Approximate values from a learned model.

Task: estimate the ML-r²SCAN result for Na$_6$Mg$_5$Fe$_2$H$_{20}$ (space group C2/c, #15).
Answer: K$_0$ 45.6 GPa

Q: What does ML-r²SCAN+rVV10 give for Hg$_2$ZnS$_3$ (space group Cc, #9)?
A: The K$_0$ is 68 GPa.

Task: estimate the ML-r²SCAN result for CaW$_2$B$_6$ (space group Immm, #71).
Answer: K$_0$ 228 GPa

Task: estimate the ML-r²SCAN result for Y3SnGe3 (space group Imm2).
Answer: K$_0$ 76 GPa

Task: estimate the ML-r²SCAN result for LiNbFe$_2$As$_2$ (space group Pm, #6).
Answer: K$_0$ 119 GPa

Task: estimate the ML-r²SCAN+U result for K$_2$ZnV$_2$O$_7$ (space group C2/c, #15).
Answer: K$_0$ 37.1 GPa

Q: What does ML-r²SCAN give for Ga4Co3CuPt8 (space group Cm)?
A: The K$_0$ is 205 GPa.

Q: What does ML-GGA-PBEsol give for AgAl$_4$ (space group I4/mmm, #139)?
A: The K$_0$ is 92 GPa.

Q: What does ML-r²SCAN+rVV10 give for Sr$_2$ZnO$_3$ (space group C2/m, #12)?
A: The K$_0$ is 90 GPa.

Task: estimate the ML-r²SCAN result for Pt$_{11}$InGe$_{24}$ (space group P2/m, #10).
Answer: K$_0$ 124 GPa

Task: estimate the ML-r²SCAN+rVV10 result for K$_3$NiO$_2$ (space group P4$_2$/mnm, #136).
Answer: K$_0$ 36.0 GPa

Task: estimate the ML-r²SCAN result for NaLa$_2$Au$_2$N$_2$F (space group Cmcm, #63).
Answer: K$_0$ 82 GPa